Neural-network predictions for real and hypothetical materials.

[ML-r2SCAN] As1 Gd1 O1 Zn1 (space group P4/nmm, #129): bulk modulus −V(∂P/∂V) = 79 GPa
[ML-r2SCAN] Al2 Ca1 Ga2 Sc1 (space group P1, #1): bulk modulus −V(∂P/∂V) = 65 GPa
[ML-r2SCAN+rVV10] Se3 Sr1 (space group Pc, #7): bulk modulus −V(∂P/∂V) = 29 GPa
[ML-r2SCAN] Ag2 La1 (space group I4/mmm, #139): bulk modulus −V(∂P/∂V) = 65 GPa